1. melt-quenched amorphous Ti₀.₆₂La₀.₂₉Si₀.₀₉O₁.₈₅₅: ML-DFT-r2SCAN (remark: a learned potential made the glass) formation energy -3.1 eV/atom
2. melt-quenched amorphous As₀.₁₂Te₀.₈₈: ML-r2SCAN+D3 (remark: a learned potential made the glass) formation energy 0.1 eV/atom
3. melt-quenched amorphous Si₀.₆Sr₀.₂₃Al₀.₁₇O₁.₆₈₅: ML-DFT-r2SCAN (remark: a learned potential made the glass) formation energy -3.1 eV/atom
4. melt-quenched amorphous Ge₀.₂₅Te₀.₀₅Se₀.₂₇S₀.₄₃: ML-r2SCAN+D3 (remark: a learned potential made the glass) formation energy -0.2 eV/atom
5. melt-quenched amorphous La₀.₆₁Si₀.₂₇Al₀.₁₂O₁.₆₃₅: ML-DFT-r2SCAN (remark: a learned potential made the glass) formation energy -3.5 eV/atom
6. melt-quenched amorphous As₀.₂₇Te₀.₄₄Se₀.₂₉: ML-r2SCAN+D3 (remark: a learned potential made the glass) formation energy 0.1 eV/atom
7. melt-quenched amorphous Si₀.₈₇Y₀.₁₃O₁.₉₃₅: ML-DFT-r2SCAN (remark: a learned potential made the glass) formation energy -3.0 eV/atom
8. melt-quenched amorphous Si₀.₅Sc₀.₃₁Al₀.₁₉O₁.₇₅: ML-DFT-r2SCAN (remark: a learned potential made the glass) formation energy -3.2 eV/atom
9. amorphous Al73As27 oxynitride with 27% N: ML-DFT-r2SCAN (remark: a learned potential made the glass) formation energy -2.3 eV/atom
10. melt-quenched amorphous Al₀.₁₄Ge₀.₂₈Se₀.₅₈: ML-r2SCAN+D3 (remark: a learned potential made the glass) formation energy -0.4 eV/atom
11. amorphous La68Si32 oxynitride with 8% N: ML-DFT-r2SCAN (remark: a learned potential made the glass) formation energy -3.3 eV/atom
12. amorphous As29Ge29Ga8S34: ML-r2SCAN+D3 (remark: a learned potential made the glass) formation energy -0.1 eV/atom
13. amorphous Si12Ge6Te42Se40: ML-r2SCAN+D3 (remark: a learned potential made the glass) formation energy -0.1 eV/atom
14. amorphous As17Ge12Te62Se9: ML-r2SCAN+D3 (remark: a learned potential made the glass) formation energy 0.1 eV/atom
15. melt-quenched amorphous Ge₀.₃₉As₀.₀₅Sb₀.₀₂Te₀.₁₆Se₀.₃₈: ML-r2SCAN+D3 (remark: a learned potential made the glass) formation energy -0.1 eV/atom
16. melt-quenched amorphous Y₀.₅Si₀.₃₈Mg₀.₁₂O₁.₆₃: ML-DFT-r2SCAN (remark: a learned potential made the glass) formation energy -3.4 eV/atom
17. amorphous Al49Si47Sc4 oxide: ML-DFT-r2SCAN (remark: a learned potential made the glass) formation energy -3.0 eV/atom
18. melt-quenched amorphous Ga₀.₉₂Ta₀.₀₈O₁.₅₈: ML-DFT-r2SCAN (remark: a learned potential made the glass) formation energy -2.3 eV/atom
19. amorphous As78Ta22 oxynitride with 38% N: ML-DFT-r2SCAN (remark: a learned potential made the glass) formation energy -1.5 eV/atom
20. melt-quenched amorphous SiLaScOxNy (Si:La:Sc = 70:16:14, O:N = 78:22): ML-DFT-r2SCAN (remark: a learned potential made the glass) formation energy -2.7 eV/atom
21. amorphous Si74Ti26 oxide: ML-DFT-r2SCAN (remark: a learned potential made the glass) formation energy -2.9 eV/atom
22. melt-quenched amorphous Ga₀.₁₄Se₀.₆₅S₀.₂₁: ML-r2SCAN+D3 (remark: a learned potential made the glass) formation energy -0.1 eV/atom
23. melt-quenched amorphous SiScTiOxNy (Si:Sc:Ti = 60:37:3, O:N = 72:28): ML-DFT-r2SCAN (remark: a learned potential made the glass) formation energy -2.6 eV/atom
24. melt-quenched amorphous Al₀.₁Ge₀.₄₈Se₀.₁₉S₀.₂₃: ML-r2SCAN+D3 (remark: a learned potential made the glass) formation energy -0.3 eV/atom
25. melt-quenched amorphous SiLaAlOxNy (Si:La:Al = 79:14:7, O:N = 91:9): ML-DFT-r2SCAN (remark: a learned potential made the glass) formation energy -2.8 eV/atom
26. melt-quenched amorphous Si₀.₅₁Sc₀.₂₃Mg₀.₁₈Ti₀.₀₈O₁.₇₀₅: ML-DFT-r2SCAN (remark: a learned potential made the glass) formation energy -3.1 eV/atom
27. melt-quenched amorphous SiAlOxNy (Si:Al = 53:47, O:N = 68:32): ML-DFT-r2SCAN (remark: a learned potential made the glass) formation energy -2.3 eV/atom
28. amorphous Si66Ta20Al14 oxide: ML-DFT-r2SCAN (remark: a learned potential made the glass) formation energy -2.9 eV/atom
29. amorphous Al82Ti18 oxynitride with 26% N: ML-DFT-r2SCAN (remark: a learned potential made the glass) formation energy -2.6 eV/atom
30. melt-quenched amorphous SiTaOxNy (Si:Ta = 88:12, O:N = 89:11): ML-DFT-r2SCAN (remark: a learned potential made the glass) formation energy -2.7 eV/atom
31. melt-quenched amorphous Si₀.₁₄Sb₀.₂₆Te₀.₆: ML-r2SCAN+D3 (remark: a learned potential made the glass) formation energy 0.0 eV/atom
32. melt-quenched amorphous As₀.₃₁Se₀.₄₉S₀.₂: ML-r2SCAN+D3 (remark: a learned potential made the glass) formation energy 0.0 eV/atom